Machine-learning estimates for known or invented materials (not simulated directly):

| crystal | method | remark | electron barrier [eV] |
|---|---|---|---|
| NiGe(011) deposited on LiC(101) | ML-r2SCAN+rVV10 with HSE06 band edges | this method failed a lab check | 1.2 |